Learned estimates of DFT results (not simulated directly)

With ML-r2SCAN+rVV10, we obtain for the MgGeAs2 (100)/GeSe (001) interface (remark: this method failed a lab check) a work of separation W_sep of 0.6 J/m².
With ML-r2SCAN+rVV10, we obtain for BaSnGeS3 (P23) a G-modulus of 12 GPa.